Estimates from a network trained on simulations for possibly hypothetical materials (not first-principles results)

We ran ML-r²SCAN on Er3Ag4Ge4 in Imma and found that its ε″ (interband, 0.5 eV) is 29.

We ran ML-r²SCAN on Sr7Ag7W in R-3, no. 148 and found that its longitudinal sound velocity vL is 3.0 km s⁻¹.

We ran ML-r²SCAN+rVV10 on K4Ba2Y6Al3In3 in P-42m and found that its ε″ (interband, 0.5 eV) is 31.

We ran ML-r²SCAN on InGa2Ge3 in P63/m, no. 176 and found that its ε″ (interband, 5 eV) is 6.9.

We ran ML-HSE on the (100) facet of Ag4TiS4 in I-42m, no. 121 (from the bulk band edges) and found that its E_vac − E_CBM is 4.2 eV.

We ran ML-r²SCAN+rVV10 on Sr2MnGeN in P4/mmm, no. 123 and found that its plasma frequency along the direction where it is lowest is 1.3 eV.

We ran ML-r²SCAN+rVV10 on Sr2BaTe3 in Immm, no. 71 (calculated at 300 K) and found that its lattice heat conductivity is 6 W m-1 K-1.

We ran ML-r²SCAN+rVV10 on a-Te–Y–Al–O (18.5 at.% Te, 9.1 at.% Y, 8.7 at.% Al and 63.7 at.% O) (remark: a learned potential made the glass) and found that its ⟨CN_cation⟩ is 4.8.